{"formula": "C9H8N2O2As", "sg": "P21", "xc": "ML-r²SCAN+rVV10 shifted to the HSE06 gap", "Abbe's number": 18}
{"formula": "CsScCrI6", "sg": "P312", "xc": "ML-r²SCAN+U+rVV10 shifted to the HSE06 gap", "Abbe's number": 11}
{"formula": "Rb6ZnO4", "sg": "P63mc", "xc": "ML-r²SCAN shifted to the HSE06 gap", "Abbe's number": 13}
{"formula": "C10H10Cl2O3", "sg": "P21", "xc": "ML-r²SCAN+rVV10 shifted to the HSE06 gap", "Abbe's number": 30}